Estimated by a model fitted to DFT

| formula | symmetry | case | functional | remark | result |
|---|---|---|---|---|---|
| α-Al2O3 | - | substitutional As on the Al sublattice paired with Y in place of one Al atom | estimated HSE06 | shallow levels aren't counted | location of ε(0/-2) above the valence band edge 5.9 eV |
| monoclinic HfO2 | P21/c | first-neighbour pair formed by Ag on the Hf sublattice and the Zr-on-Hf substitution | ML-predicted HSE06 | - | complex binding energy for total charge -2 0.09 eV |
| 4H-SiC | - | Al on C's site next to O on C's site | ML-estimated HSE06 | shallow levels aren't counted | E_C − ε(+2/+1) 2.67 eV |
| zinc-blende BAs | - | nearest-neighbor pair of an extra, interstitial chlorine atom and tungsten in place of one boron atom | ML-predicted HSE06 | - | binding energy (positive if they attract) (Fermi level at mid-gap) 1.23 eV |
| InGaZnO4 | P2/m | nearest-neighbor pair of a vacant Zn site and Sb at an In site, an ordered alloy | estimated HSE06 | - | pair binding energy at total charge 0 1.42 eV |
| alpha-quartz SiO2 | - | As on Si's site next to interstitial Li | estimated HSE06 | shallow levels aren't counted | transition level below conduction band (+1/0) 4.93 eV |
| diamond | - | extra Cr atom between lattice sites next to an extra H atom between lattice sites | ML-predicted HSE06 | shallow levels aren't counted | location of ε(+2/+1) above the valence band edge 0.32 eV |
| wurtzite GaN | - | complex of a Li_Ga substitution and Ni in place of one Ga atom | ML-estimated HSE06 | shallow levels aren't counted | E(-1/-2) − E_VBM 1.37 eV |
| zinc-blende InP | - | substitutional As on the In sublattice next to an extra, interstitial Cu atom | ML-predicted HSE06 | - | Fermi-level-dependent binding energy at the valence band's top -0.58 eV |
| 2H-WSe2 | P63/mmc | nearest-neighbour configuration of a single Te atom replacing Se and an empty Se lattice site | ML-predicted HSE06 | - | Fermi-level-dependent binding energy at the valence band's top 0.14 eV |
| hafnon, HfSiO4 | - | scandium on the silicon site next to an yttrium atom occupying a hafnium site | surrogate HSE06 | - | defect-pair binding energy for Sc_Si(+1) + Y_Hf(-1) → Sc_Si–Y_Hf(0) 0.52 eV |
| HfZrO4 | Pc | Sc on the Zr sublattice next to the Ca_Hf substitutional defect, an ordered alloy | ML-predicted HSE06 | - | fixed-charge binding energy for Ca_Hf(0) + Sc_Zr(0) → Ca_Hf–Sc_Zr(0) 0.75 eV |